Predictions of a model fitted to DFT for known or invented materials (not simulated directly):

Calculations on a neutral missing calcium atom in BiCa2VO6 in P-1 (Ca-rich conditions) with ML-r2SCAN yield a defect formation energy of 8.99 eV.
With ML-r2SCAN, we obtain for a neutral In vacancy in InNi4Cu in F-43m (In-rich) a defect formation energy of 2.24 eV.
With ML-r2SCAN, we obtain for a neutral missing copper atom in copper germanium telluride in Imm2 (Cu-rich conditions) a defect formation energy of 0.19 eV.
With ML-r2SCAN+rVV10, we obtain for a neutral missing barium atom in BaSc2S4 in Pnma (Ba-rich conditions) a defect formation energy of 6.86 eV.